Surrogate-model predictions

[surrogate DFT-HSE06] ZnO (zinc oxide), carbon-silver pair (CO–AgZn) (remark: shallow levels aren't counted): transition level ε(0/+) measured from the VBM = 1.63 eV
[ML-DFT-HSE06] β-silicon nitride, vacancy-gallium pair (VSi–GaSi) (remark: shallow levels aren't counted): transition level ε(-/0) measured from the VBM = 1.14 eV
[ML-estimated DFT-HSE06] HfZrO4 (HZO) (No. 7), scandium-iron pair (ScZr–FeHf), chemically ordered alloy (remark: shallow levels aren't counted): transition level ε(-/0) measured from the VBM = 0.98 eV
[ML-estimated DFT-HSE06] cubic yttrium oxide, lithium-zinc pair (Li_i–Zn_Y) (remark: shallow levels aren't counted): transition level ε(2-/0) measured from the VBM = 4.91 eV
[ML-predicted DFT-HSE06] hexagonal lanthanum oxide (No. 164), copper-aluminum pair (CuLa–AlLa) (remark: shallow levels aren't counted): transition level ε(3-/2-) measured from the VBM = 5.04 eV
[ML-DFT-HSE06] low quartz (silica), hydrogen-silver pair (H_i–Ag_Si) (remark: shallow levels aren't counted): transition level ε(4-/2-) measured from the VBM = 7.77 eV
[ML-predicted DFT-HSE06] theta-alumina, silicon-sulfur pair (SiAl–SO) (remark: shallow levels aren't counted): transition level ε(+/3+) measured from the VBM = 0.54 eV
[ML-estimated DFT-HSE06] m-hafnium oxide, beryllium-manganese pair (Be_i–Mn_Hf) (remark: shallow levels aren't counted): transition level ε(+/2+) measured from the VBM = 1.04 eV
[estimated DFT-HSE06] 4H-silicon carbide, carbon-gold pair (CSi–AuC) (remark: shallow levels aren't counted): transition level ε(0/+) measured from the VBM = 0.94 eV
[ML-estimated DFT-HSE06] bixbyite In2O3 (Ia-3), C on O's site next to interstitial O (remark: shallow levels aren't counted): transition level ε(2+/4+) measured from the VBM = 1.83 eV
[ML-estimated DFT-HSE06] MgO (magnesium oxide), sodium-germanium pair (Na_i–Ge_Mg) (remark: shallow levels aren't counted): transition level ε(-/+) measured from the VBM = 5.52 eV
[surrogate DFT-HSE06] monoclinic gallium oxide, tungsten-boron pair (WGa–BGa) (remark: shallow levels aren't counted): transition level ε(0/+) measured from the VBM = 3.59 eV
[ML-DFT-HSE06] m-zirconia, nickel-fluorine pair (Ni_i–F_O) (remark: shallow levels aren't counted): transition level ε(2+/3+) measured from the VBM = 1.98 eV
[ML-predicted DFT-HSE06] GaN (gallium nitride), cobalt-arsenic pair (Co_i–As_N) (remark: shallow levels aren't counted): transition level ε(+/2+) measured from the VBM = 1.43 eV
[estimated DFT-HSE06] tetragonal SrTiO3 (I4/mcm), Cu on Sr's site next to N on O's site (remark: shallow levels aren't counted): transition level ε(5+/6+) measured from the VBM = 0.65 eV
[ML-DFT-HSE06] zircon-type hafnium silicate, vacancy-tungsten pair (VO–WHf) (remark: shallow levels aren't counted): transition level ε(4-/3-) measured from the VBM = 6.72 eV